Calculated results with some random noise added

{"compound": "α-Al2O3", "system": "complex of a C_O substitution and F replacing an O atom", "method": "approximate HSE06", "remark": "C_O–F_O(-1) has rearranged away from the named sites", "binding energy associated with C_O(-2) + F_O(+1) → C_O–F_O(-1) [eV]": 1.42}
{"compound": "monoclinic ZrO2", "space_group": "P21/c", "system": "Y on Zr's site next to interstitial H", "method": "approximate HSE06", "binding energy of the pair in charge state +1 [eV]": 0.64}